According to ML-r2SCAN+rVV10, CuPd (110) bonded to indium tantalate (−111) has an interfacial spacing d of 1.72 angstrom.
According to ML-r2SCAN+rVV10, scandium trialuminide (111) bonded to Mo-terminated trimolybdenum silicide (001) has an interfacial spacing d of 1.88 angstrom.
At the ML-r2SCAN+rVV10 level, tin (100) bonded to titanium monosilicide (001) shows an interfacial spacing d of 2.07 angstrom.
At the ML-r2SCAN+rVV10 level, magnesium (0001) bonded to ruthenium monosilicide (110) shows an interfacial spacing d of 2.36 angstrom.
At the ML-r2SCAN+rVV10 level, Os(0001) on Ti-ended Ti5Si3(0001) (Mn5Si3 structure) shows an interfacial spacing d of 1.62 angstrom.
According to ML-r2SCAN+rVV10, yttrium (0001) bonded to ditungsten carbide (101) has an interfacial spacing d of 1.83 angstrom.
At the ML-r2SCAN+rVV10 level, palladium (111) bonded to lithium tantalate (10−10) shows an interfacial spacing d of 1.87 angstrom.
At the ML-r2SCAN+rVV10 level, cadmium (0001) bonded to Pt-terminated PtCoO2 (0001) shows an interfacial spacing d of 2.29 angstrom.